{"compound": "Cr2Si2O7", "space_group": "C2/m", "system": "(110) surface plane", "method": "ML-DFT-r2SCAN", "r²SCAN adsorption energy of H [eV]": -0.1}